a-Ba₃₇Al₂₀Se₄₃ (at.%) was studied in ML-r2SCAN+rVV10 (remark: a learned potential made the glass), where its E_form equals -1.54 eV/atom.
Within ML-r2SCAN+rVV10 with HSE06 band edges, a nitrogen-on-selenium substitution (N(Se)) in Mg₂TeSe (Cm, no. 8) (under the most favorable growth conditions for the defect) (remark: further charges may be stable) is found to have a formation energy (EF = Eg/2) of 1.12 eV.
Within ML-DFT-r2SCAN, Ni₃PtAl₄ (P4/mmm, no. 123) is found to have an elastic shear modulus of 71 GPa.
Within ML-DFT-r2SCAN, NdAlO₃ perovskite (R3̄c, no. 167) is found to have an elastic shear modulus of 124 GPa.
Within ML-DFT-r2SCAN, GaSiCN (Pmn21) is found to have an εs of 9.9.
Within ML-r2SCAN+rVV10, NdGeC6 (P6/mmm) is found to have an elastic shear modulus of 66 GPa.
a-Ga₅₇Si₈Te₁₇Se₁₈ (at.%) was studied in ML-r2SCAN+D3 (remark: a learned potential made the glass), where its E_form equals -0.30 eV/atom.
Within ML-r2SCAN and r2SCAN+rVV10, BaAg₂SnS₄ (Cmc2₁, no. 36) is found to have an εs of 11.4.
Within ML-r2SCAN with HSE06's shift, a-SnO₂–In₂O₃ (79.5 mol% SnO₂, 20.5 mol% In₂O₃) (remark: a learned potential made the glass; this method failed a lab check) is found to have an estimated Tauc gap of 2.11 eV.
Within ML-HSE06 + SOC, the CdS₀.₀₆₂₅Se₀.₆₂₅Te₀.₃₁₂₅–AlAs heterointerface, strained to GaSb (001) (remark: this method failed a lab check) is found to have a CBO (AlAs relative to CdS₀.₀₆₂₅Se₀.₆₂₅Te₀.₃₁₂₅) of 0.54 eV.
LaNiAu₂ (Cmcm, no. 63) was studied in ML-DFT-r2SCAN, where its elastic shear modulus equals 28.1 GPa.
Within ML-r2SCAN+rVV10, amorphous Si74Zr12P8B6 oxide (remark: a learned potential made the glass) is found to have a density (d) of 2.52 g/cm^3.
A (111̄)-oriented surface of Dy₅NSe₄ (C2/m, no. 12) was studied in ML-DFT-r2SCAN, where its WF equals 2.77 eV.
A (0001)-oriented surface of TiO₂ (R3̄m, no. 166) (from the bulk band edges) was studied in ML-r2SCAN+rVV10, where its ionisation energy equals 8.82 eV.
a Pt₃Fe gate electrode on amorphous SiO₂ was studied in ML-DFT-r2SCAN (remark: a learned potential made the glass), where its rigid work of separation equals 0.55 J m-2.
C₈H₆Br₃IO (Pca2₁, no. 29) was studied in ML-r2SCAN+rVV10, where its estimated E_gap equals 3.27 eV.